Ga9Tl2Ge (P4/mmm, tetragonal) / ML-DFT-r2SCAN / transverse sound speed 1.03 km/s
K2TeSe4 (Pbcn, orthorhombic), calculated at 300 K / ML-DFT-r2SCAN / heat capacity weighted anharmonic linewidth percent of frequency 4.6
Ca3Mn2SeO9 (P3m1, trigonal) / ML-r2SCAN+U shifted to the HSE06 gap / efficiency of an ideal solar cell 0.5 μm thick by direct absorption 14 %
Ba8RhAs3Cl4 (R-3m, rhombohedral) / ML-r2SCAN+rVV10 shifted to the HSE06 gap / refractive index at 589 nm 3.4
LaPt7Cu5 (Imm2, orthorhombic) / ML-DFT-r2SCAN / interband ε2 (1.25 eV) 36
MgZnSi2P4 (I-4, tetragonal) / ML-DFT-r2SCAN / largest longitudinal e 0.1 C/m²
Cs2GeO3 (P21/c, monoclinic) / ML-DFT-r2SCAN / vibrational free energy (298 K) -9 meV/atom
Mg2BaTi2Ta2O12 (Pnnn, orthorhombic) / ML-HSE06, on the structure from r2SCAN+U, of the electrons alone, at long wavelengths / refractive index 2.1
RbMgVO4 (Pnma, orthorhombic), F incorporated on the O sublattice / ML-DD-RSH-CAM (remark: further charges may be stable) / transition level below conduction band (+1/0) 2.8 eV
C8H20BNaO4 (P21212, orthorhombic) / ML-r2SCAN+rVV10 shifted to the HSE06 gap / estimated onset above band gap 0.27 eV
Sr2Cu3CaSb4 (P-4m2, tetragonal) / ML-DFT-r2SCAN / resistivity times mean free path 37 ×10⁻¹⁶ Ω m²
Ga2SiSb2Te2Mo (P-3m1, trigonal) / ML-DFT-r2SCAN / elastic constant (C44) 14 GPa